compound  symmetry  functional  bandgap difference (lowest direct − fundamental, DD-r2SCANH) [eV]
Cs2S  Pnma  ML-DD-r²SCANH with spin-orbit coupling  0.017
O$_5$TiY$_2$  C2, no. 5  ML-DD-r²SCANH  0.082
AgCsGeTe$_4$  P-1, no. 2  ML-DD-r²SCANH with spin-orbit coupling  0.114
K$_2$MgS$_6$Sn$_2$  C2/m, no. 12  ML-DD-r²SCANH with spin-orbit coupling  0.274